Estimates, from a fitted model

Columns: ML-estimated m_e* [m₀]; ML-estimated compression modulus [GPa]; ML-estimated band gap [eV]; ML-estimated linear expansion coefficient [10⁻⁶/K]
Mg2SiS4 0.52 60 4.27 11.8
RbHgMoP3 (rubidium mercury molybdenum phosphide) 0.74 33.1 0.99 18.9
Te0.15Se0.85O2 (space group Pbca) 1.2 30.7 3.71 21.9
Mg4InGaS3O16 0.57 80 5.86 8.7
CaZr(AlO3)2 (space group R-3) 3.0 175 6.08 7.8
Cu0.0725Cd1.3775In1.1Sn0.45O4 0.20 162 2.88 9.1
AlGaSb2 (aluminum gallium antimonide) 0.10 57 1.20 5.6
Cd1.45In1.1Pb0.018Sn0.432O4 (space group Fd-3m) 0.20 158 2.77 8.8